BaSe (space group Cmcm, No. 63) | ML-r2SCAN+rVV10 | vibrational contribution to the free energy at 50 K: 16 meV/atom
Cs<sub>2</sub>SmYS<sub>4</sub> (space group Pmma, No. 51) | ML-r2SCAN+rVV10 | vibrational contribution to the free energy at 50 K: 27 meV/atom
Li<sub>4</sub>NiSi<sub>2</sub>S<sub>7</sub> (space group P1, No. 1) | ML-r²SCAN | vibrational contribution to the free energy at 50 K: 52 meV/atom
InF3 (space group R-3c) | ML-r²SCAN | vibrational contribution to the free energy at 50 K: 49 meV/atom
Bi<sub>3</sub>LaTe<sub>6</sub> (space group R-3m, No. 166) | ML-r2SCAN+rVV10 | vibrational contribution to the free energy at 50 K: 13 meV/atom
MgBe3(CO3)4 (space group R-3) | ML-r²SCAN | vibrational contribution to the free energy at 50 K: 125 meV/atom
ErCoGa (space group P-62m, No. 189) | ML-r²SCAN | vibrational contribution to the free energy at 50 K: 25 meV/atom
YCu3Sc2S6 (space group P31m) | ML-r2SCAN+rVV10 | vibrational contribution to the free energy at 50 K: 37 meV/atom
Cd<sub>2</sub>GeS<sub>4</sub> (space group I-42m, No. 121) | ML-r²SCAN | vibrational contribution to the free energy at 50 K: 36 meV/atom
Ca<sub>3</sub>Sr<sub>2</sub>Si<sub>2</sub>N<sub>6</sub> (space group C2/c, No. 15) | ML-r²SCAN | vibrational contribution to the free energy at 50 K: 69 meV/atom
HfVMo<sub>2</sub>C<sub>4</sub> (space group P6<sub>3</sub>/mmc, No. 194) | ML-r²SCAN | vibrational contribution to the free energy at 50 K: 76 meV/atom
PbCd<sub>3</sub>Cl<sub>8</sub> (space group R-3m, No. 166) | ML-r2SCAN+rVV10 | vibrational contribution to the free energy at 50 K: 24 meV/atom